Machine-learning estimates, not calculations

Within ML-r2SCAN, interstitially diffusing Pd with charge +2 in wurtzite AlN is found to have a diffusion barrier of 1.74 eV.

Within ML-r2SCAN, N_O–V_O pair, q = -1 in rutile GeO2 is found to have a long-range migration barrier of 3.67 eV.

A single Te atom replacing O immediately neighbouring the Mn interstitial in β-Ga2O3 was studied in ML-predicted HSE06 (remark: shallow levels aren't counted), where its position of the +5/+3 level above the VBM equals 0.92 eV.

The Hf_Sn-S_O pair in rutile SnO2 was studied in surrogate HSE06 (remark: shallow levels aren't counted), where its energy of the +4/+2 transition below the conduction band bottom equals 1.9 eV.

Within surrogate HSE06, La in place of one Al atom next to a Na atom at an interstitial site in rhombohedral LaAlO3 is found to have a binding energy (positive if they attract) (La_Al(0) + Na_i(+1) → La_Al–Na_i(+1)) of 0.13 eV.

One Mo atom in place of a host Hf atom paired with Ti at a site normally held by Hf at nearest-neighbour distance in polar orthorhombic HfO2 was studied in ML-estimated HSE06, where its fixed-charge binding energy (q = -3) equals -0.08 eV.

The -1 state of diffusing Cl interstitials in silicon was studied in ML-r2SCAN, where its hopping barrier for long-range diffusion equals 1.11 eV.

Within ML-r²SCAN, vanadium hopping between interstitial positions in hexagonal La$_{2}$O$_{3}$ (q = +3) is found to have a migration barrier of 1.58 eV.

C in place of one Si atom beside Ba on the Si site in beta-Si3N4 was studied in surrogate HSE06, where its energy lowering upon pairing, Ba_Si(-1) + C_Si(0) → Ba_Si–C_Si(-1) equals 1.94 eV.

Ca at a Ga site paired with O replacing an As atom in zinc-blende GaAs was studied in surrogate HSE06, where its fixed-charge binding energy for Ca_Ga(-1) + O_As(-1) → Ca_Ga–O_As(-2) equals 0.98 eV.

Within estimated HSE06, the Al_In-Be_In complex in zinc-blende InP (space group F-43m) is found to have a binding energy for E_F pinned at the valence band's top of -0.06 eV.

Mg at a Hf site paired with Si at a Zr site in Hf0.5Zr0.5O2 in hafnia's polar orthorhombic form, with Hf and Zr in alternate (001) planes was studied in ML-HSE06, where its neutral-state association energy equals 1.3 eV.

Within ML-estimated HSE06, a nearest-neighbor pair of Ta in place of one Zr atom and a S atom occupying an O site in m-ZrO2 is found to have a binding energy (positive if they attract) (S_O(0) + Ta_Zr(0) → S_O–Ta_Zr(0)) of 0.28 eV.

Within surrogate HSE06, interstitial Cu adjacent to one P atom in place of a host Al atom in sapphire (Al2O3) (remark: shallow levels aren't counted) is found to have a +3/+1 level below the conduction band minimum of 4.04 eV.

Substitutional W on the Zn sublattice diffusing with a Zn vacancy, q = -1 in ZnS (zinc-blende) was studied in ML-estimated HSE06, where its hopping barrier for long-range diffusion equals 1.85 eV.

Within ML-predicted HSE06, the 0 state of C in interstitial configuration in ZnO (space group P63mc) (wurtzite) is found to have an energy barrier for diffusion (excluding formation) of 1.69 eV.

Within estimated HSE06, a complex of Be in place of one In atom and a Na atom occupying a Ga site in crystalline InGaZnO4, with Ga and Zn ordered in rows is found to have a pair binding energy at total charge 0 of 1.2 eV.

Al on Hf's site next to interstitial F in hafnon, HfSiO4 was studied in surrogate HSE06, where its binding energy (positive if they attract) (Al_Hf(-1) + F_i(0) → Al_Hf–F_i(-1)) equals 0.62 eV.

C migration by the vacancy mechanism in Y3Al5O12 (space group Ia-3d) (garnet, on O's site, paired with a vacancy of O, charge 0) was studied in ML-predicted r2SCAN, where its migration barrier equals 1.84 eV.

Within surrogate HSE06, carbon substituting for gallium paired with molybdenum substituting for gallium in wurtzite GaN (space group P63mc) (remark: shallow levels aren't counted) is found to have an energy of the +3/+2 transition above the valence band top of 1.22 eV.

Sb(i) [+1] in YF3 (orthorhombic) was studied in ML-estimated r2SCAN, where its migration barrier equals 0.85 eV.

Within ML-estimated HSE06, Mg on the Ga site beside Ca at a Ga site in zinc-blende GaP is found to have a complex binding energy, Ca_Ga(-1) + Mg_Ga(-1) → Ca_Ga–Mg_Ga(-2) of -0.38 eV.

Tin substituting for copper beside tin substituting for copper in cuprite (Cu2O) was studied in ML-estimated HSE06, where its pair binding energy at total charge 0 equals 0.55 eV.

Within ML-estimated HSE06, an extra Cr atom between lattice sites and a single Ni interstitial on neighbouring sites in C (space group Fd-3m) is found to have a binding energy of the complex formed via Cr_i(0) + Ni_i(0) → Cr_i–Ni_i(0) of 2.65 eV.